* triclinic BiAg<sub>2</sub>PaLi<sub>2</sub>P<sub>2</sub>Se<sub>10</sub> (P1): ML-r2SCAN ΔE to next CB 0.08 eV
* Cs9Sc6Cd2Sb4P9 (Pc): ML-r2SCAN+rVV10 ΔE to next CB 0.07 eV